amorphous Hf87Zr9Si4 oxynitride with 18% N by ML-r²SCAN+rVV10 (remark: a learned potential made the glass) → elastic modulus (E) 155 GPa
amorphous W27Ni50P23 by ML-DFT (r2SCAN) (remark: a learned potential made the glass; the modulus is about 15% above a fully relaxed glass's) → elastic modulus (E) 165 GPa